Machine-learning estimates, not calculations

Within ML-estimated r²SCAN+rVV10, Fm-3m Fe3Al(100) on Fm-3m Al(110) is found to have a W_sep of 3.62 J/m^2.
Within ML-estimated r²SCAN+rVV10, Fm-3m YSb(100) on I41/amd WB(001) is found to have a W_sep of 2.08 J/m^2.
Within ML-estimated r²SCAN+rVV10, chalcopyrite CaGeN₂(100) covered by orthorhombic ZrSi(001) (remark: this method failed a lab check: work of separation) is found to have a W_sep of 2.67 J/m^2.
hexagonal Hf₂S(0001) covered by orthorhombic Mo₂C(010) was studied in ML-estimated r²SCAN+rVV10, where its W_sep equals 4.97 J/m^2.
hexagonal LaZn₅(101̄0) covered by body-centered cubic Ta(100) was studied in ML-estimated r²SCAN+rVV10, where its W_sep equals 3.5 J/m^2.
Fm-3m Co2MnSi(111) on Pm-3m SrHg(110) was studied in ML-estimated r²SCAN+rVV10, where its W_sep equals 2.36 J/m^2.
Within ML-estimated r²SCAN+rVV10, monoclinic TaON(111̄) covered by hexagonal BeO(112̄0) is found to have a W_sep of 0.98 J/m^2.
P-3m1 Ni2In3(01-11) on Fm-3m Ac(100) was studied in ML-estimated r²SCAN+rVV10, where its W_sep equals 2.04 J/m^2.
Within ML-estimated r²SCAN+rVV10, hexagonal YCu₅(101̄0) covered by tetragonal Ta₂Si(211) is found to have a W_sep of 3.27 J/m^2.
Within ML-estimated r²SCAN+rVV10, Fd-3m ScNi2(111) on P63/mmc Li3As(0001) (remark: this method failed a lab check: work of separation) is found to have a W_sep of 1.71 J/m^2.
tetragonal ZnGeP₂(110) covered by B2 ThTe(110) was studied in ML-estimated r²SCAN+rVV10 (remark: this method failed a lab check: work of separation), where its W_sep equals 1.93 J/m^2.
P4/mbm Mo3B2(201) on P42/mnm GeO2(100) was studied in ML-estimated r²SCAN+rVV10 (remark: this method failed a lab check: work of separation), where its W_sep equals 1.66 J/m^2.
Within ML-estimated r²SCAN+rVV10, stannite-type Ag₂ZnSnS₄(001) covered by fcc Cu(110) (remark: this method failed a lab check: work of separation) is found to have a W_sep of 1.41 J/m^2.
Imm2 Cu2SnTe3(121) on Pmc21 ScAlN2(100) [wurtzite (11-20)] was studied in ML-estimated r²SCAN+rVV10 (remark: this method failed a lab check: work of separation), where its W_sep equals 1.15 J/m^2.
hexagonal Ta₂GaC(0001) covered by hexagonal Tm(0001) was studied in ML-estimated r²SCAN+rVV10, where its W_sep equals 3.77 J/m^2.
the interface between W(110) and C-terminated antiperovskite-type Ti₃AlC(001) was studied in ML-estimated r²SCAN+rVV10 (remark: this method has passed no lab check, and failed one on pairs that react), where its W_sep equals 4.71 J/m^2.
body-centered cubic V(100) covered by hexagonal Hf₂S(101̄2) was studied in ML-estimated r²SCAN+rVV10, where its W_sep equals 3.63 J/m^2.
Within ML-estimated r²SCAN+rVV10, I4/mcm Ir3Si(001) on P21/m HfSe3(001) (remark: this method failed a lab check: work of separation) is found to have a W_sep of 1.6 J/m^2.
cubic GaN(111)A covered by trigonal Ta₂C(0001) was studied in ML-estimated r²SCAN+rVV10 (remark: this method failed a lab check: work of separation), where its W_sep equals 5.3 J/m^2.
Within ML-estimated r²SCAN+rVV10, rhombohedral NiTiO₃(0001) covered by hexagonal WSe₂(0001) is found to have a W_sep of 0.61 J/m^2.
Within ML-estimated r²SCAN+rVV10, Fm-3m Cu(100) on Fm-3m Al(111) is found to have a W_sep of 3.2 J/m^2.
Within ML-estimated r²SCAN+rVV10, C2/m Nb6C5(021) on Cmcm ScSi(010) is found to have a W_sep of 2.57 J/m^2.
monoclinic Bi₂O₃(101̄) covered by chalcopyrite CaGeN₂(001) was studied in ML-estimated r²SCAN+rVV10, where its W_sep equals 1.08 J/m^2.
Within ML-estimated r²SCAN+rVV10, cubic LiZn(100) covered by hexagonal Ru(0001) is found to have a W_sep of 2.9 J/m^2.
tetragonal BaMoO₄(001) covered by tetragonal SrHCl(001) was studied in ML-estimated r²SCAN+rVV10, where its W_sep equals 0.65 J/m^2.
Within ML-estimated r²SCAN+rVV10, orthorhombic Ag₃Sn(001) covered by cubic FeNi₃(100) is found to have a W_sep of 2.91 J/m^2.
rhombohedral CaPdF₆(011̄2) covered by cubic VN(100) was studied in ML-estimated r²SCAN+rVV10 (remark: this method failed a lab check: work of separation), where its W_sep equals 2.82 J/m^2.
Within ML-estimated r²SCAN+rVV10, P6/mmm VB2(10-11) on Pm-3m Ni3Si(110) is found to have a W_sep of 4.01 J/m^2.
Mn5Si3-type Ti₅Si₃(101̄0) covered by hexagonal Ru₇B₃(112̄0) was studied in ML-estimated r²SCAN+rVV10, where its W_sep equals 5.68 J/m^2.
Within ML-estimated r²SCAN+rVV10, cubic Ag₂O(100) covered by tetragonal BAsO₄(100) is found to have a W_sep of 0.83 J/m^2.
Within ML-estimated r²SCAN+rVV10, cubic TiRu(111) covered by cubic ScPt₃(111) is found to have a W_sep of 4 J/m^2.
Within ML-estimated r²SCAN+rVV10, trigonal La₂O₃(0001) covered by orthorhombic Hf₃AlN(010) (remark: this method failed a lab check: work of separation) is found to have a W_sep of 2.04 J/m^2.